# Neural-network predictions for possibly hypothetical materials (not simulated directly)

Crystal, Symmetry, Theory, Formation energy per atom [eV atom⁻¹]
Mn2Cu2GeSi, P-6m2, ML-r2SCAN meta-GGA, -0.11
CsBe2SbCl8, R-3, ML-r2SCAN+rVV10, -1.61
Sc4In3BiO8, R-3m, ML-r2SCAN meta-GGA, -2.62
Bi3InS6, P2_1/m, ML-r2SCAN+rVV10, -0.50